Machine-learning estimates, not calculations

- 4H-silicon carbide (P63mc), O–Cr defect pair (O_C–Cr_C): surrogate HSE06 binding energy (positive if they attract) (Cr_C(+2) + O_C(+2) → Cr_C–O_C(+4)) -1.21 eV
- α-Al2O3 (R-3c), P on Al's site next to Y on Al's site: estimated HSE06 binding energy (positive if they attract) (P_Al(-2) + Y_Al(0) → P_Al–Y_Al(-2)) 0.64 eV
- gallium(III) nitride, nitrogen divacancy (V_N–V_N): ML-estimated HSE06 binding energy (positive if they attract) (v_N(+1) + v_N(+1) → v_N–v_N(+2)) -0.23 eV
- beta-silicon nitride (P63/m), Ti–Sb defect pair (Ti_Si–Sb_Si): surrogate HSE06 binding energy (positive if they attract) (Fermi level at the valence band's top) 0.07 eV
- aluminum nitride, Si–Mn defect pair (Si_Al–Mn_Al): ML-HSE06 binding energy (positive if they attract) (Mn_Al(+2) + Si_Al(+1) → Mn_Al–Si_Al(+3)) -1.09 eV
- 2H-tungsten disulphide (P63/mmc), Y–Ta defect pair (Y_W–Ta_W): surrogate HSE06 binding energy (positive if they attract) (Ta_W(-1) + Y_W(0) → Ta_W–Y_W(-1)) 0.13 eV
- alpha-quartz silicon dioxide, C–Na defect pair (C_i–Na_Si): estimated HSE06 binding energy (positive if they attract) (Na_Si(-2) + C_i(+1) → Na_Si–C_i(-1)) 4.7 eV
- monoclinic hafnia (P21/c), N–Sc defect pair (N_i–Sc_Hf): ML-predicted HSE06 binding energy (positive if they attract) (Sc_Hf(-1) + N_i(+2) → Sc_Hf–N_i(+1)) 0.93 eV
- CuAu-I ordered GaInAs2 (P-4m2), Ni–Si defect pair (Ni_i–Si_Ga), modeled as an ordered alloy: ML-estimated HSE06 binding energy (positive if they attract) (between neutral defects) 0.11 eV
- silicon, Si–Cu defect pair (Si_i–Cu_i): ML-HSE06 binding energy (positive if they attract) (Cu_i(0) + Si_i(0) → Cu_i–Si_i(0)) 1.43 eV
- gallium(III) phosphide, H–Cr defect pair (H_i–Cr_i): surrogate HSE06 binding energy (positive if they attract) (Cr_i(+1) + H_i(+1) → Cr_i–H_i(+2)) -0.03 eV
- 2H-molybdenum disulphide (P63/mmc), Re–Hf defect pair (Re_Mo–Hf_Mo): ML-predicted HSE06 binding energy (positive if they attract) (Hf_Mo(-2) + Re_Mo(+1) → Hf_Mo–Re_Mo(-1)) 0.9 eV
- α-quartz germania (P3121), Si–S defect pair (Si_Ge–S_O): ML-estimated HSE06 binding energy (positive if they attract) (between neutral defects) -0.41 eV
- carbon (Fd-3m), Li–H defect pair (Li_i–H_i): ML-HSE06 binding energy (positive if they attract) (H_i(0) + Li_i(+1) → H_i–Li_i(+1)) 1.02 eV
- zinc-blende SiGe, Ni–Be defect pair (Ni_Ge–Be_Si), modeled as an ordered alloy: ML-predicted HSE06 binding energy (positive if they attract) (Fermi level at the valence band's top) 1.1 eV
- c-indium(III) oxide, Mg–Be defect pair (Mg_In–Be_In): ML-estimated HSE06 binding energy (positive if they attract) (Fermi level at mid-gap) 0.24 eV
- gallium(III) arsenide, Ti–Ga defect pair (Ti_Ga–Ga_As): surrogate HSE06 binding energy (positive if they attract) (Ga_As(-1) + Ti_Ga(0) → Ga_As–Ti_Ga(-1)) 1.03 eV
- sinoite (disilicon dinitride oxide), Cu–vacancy defect pair (Cu_i–V_O): surrogate HSE06 binding energy (positive if they attract) (v_O(+1) + Cu_i(+1) → v_O–Cu_i(+2)) 0.65 eV
- germanium, Co–vacancy defect pair (Co_i–V_Ge): estimated HSE06 binding energy (positive if they attract) (v_Ge(-2) + Co_i(+1) → v_Ge–Co_i(-1)) 1.48 eV
- 2H-tungsten diselenide, N–B defect pair (N_Se–B_W): estimated HSE06 binding energy (positive if they attract) (B_W(-1) + N_Se(-1) → B_W–N_Se(-2)) -0.55 eV
- m-zirconium dioxide, N–Sc defect pair (N_i–Sc_Zr): ML-predicted HSE06 binding energy (positive if they attract) (between neutral defects) 2.48 eV
- rutile stannic oxide, K–H defect pair (K_i–H_i): ML-predicted HSE06 binding energy (positive if they attract) (between neutral defects) -0.2 eV
- rhombohedral LaAlO3 (R-3c), Be on La's site next to Sr on La's site: estimated HSE06 binding energy (positive if they attract) (Be_La(+1) + Sr_La(-1) → Be_La–Sr_La(0)) 0.52 eV
- zinc(II) oxide, Y–O defect pair (Y_Zn–O_Zn): ML-HSE06 binding energy (positive if they attract) (O_Zn(+2) + Y_Zn(+1) → O_Zn–Y_Zn(+3)) -0.29 eV